formula, space group, system, functional, remark, result
amorphous Ge44Sb28Se28 (at.%), -, -, ML-r2SCAN+rVV10, a learned potential made the glass, formation energy 0.01 eV/atom
trigonal CaLu3CrSi3O13, #147, -, ML-r²SCAN, -, bulk modulus 148 GPa
monoclinic Li11HfAs5, #8, -, ML-r²SCAN, -, electronic permittivity 7.37
amorphous S40Te30Zr20As10, -, -, ML-r²SCAN, a learned potential made the glass, static dielectric constant 20.1
"amorphous Ta2O5–HfO2–SiO2 (56.2 mol% Ta2O5, 21.9 mol% HfO2, 21.9 mol% SiO2)", -, -, ML-r2SCAN+rVV10, a learned potential made the glass, Young's modulus 91 GPa
monoclinic YTiFe2F12, #14, -, ML-r2SCAN+U and HSE06, -, static permittivity 8.1
CoGa3O6, R-3, -, ML-HSE06, -, predicted band gap 4.31 eV
cubic strontium monoselenide, #225, Zn at the Sr position, ML-r2SCAN+rVV10 with HSE06 band edges, further charges may be stable, transition level above valence band (0/-1) 2.88 eV
monoclinic H10C6BrN2Cl, #12, (22-1) facet, ML-r2SCAN+rVV10, -, ionization potential 5.98 eV
Ra4CaPdSi8B4O28, Fmm2, -, ML-PBE0, -, predicted band gap 4.98 eV
"amorphous GeO2–TiO2–HfO2–TeO2 (65 mol% GeO2, 14 mol% TiO2, 13 mol% HfO2, 8 mol% TeO2)", -, -, ML-r2SCAN+rVV10, a learned potential made the glass, formation energy -2.14 eV/atom
"a-SiO2/(B,Ti)Ox/a-HfO2 (B:Ti = 50:50 in the interlayer)", -, -, ML-r²SCAN, a learned potential made the glass; this method failed a lab check; the HfO2 is largely crystalline, threshold shift -0.112 V